Estimates, from a fitted model

# ML-estimated heat of formation [eV/atom]; ML-estimated bulk modulus [gigapascals]; ML-estimated thermal conductivity [W/(cm K)]
Fe2(SO3)3 | -1.49, 41.0, 0.0279
Ta11In10 | -0.03, 138, 0.178
Cd0.9Ag0.1Cr | 0.11, 87, 0.106
Na2Cd5Si4O14 | -2.33, 98, 0.0232
LiSn2H9 | 0.13, 10.7, 0.0229
Yb3Ga | -0.37, 29.9, 0.0144
TiAl1.78Cu0.22 | -0.42, 113, 0.195
Rb2La2Zr2Cr2O11 | -3.15, 131, 0.0261